Surrogate-model predictions

[ML-predicted DFT-HSE06] cubic Sc2O3 (Ia-3), Mo on Sc's site next to W on Sc's site (remark: shallow levels aren't counted): (0/+) donor level above the valence band = 4.43 eV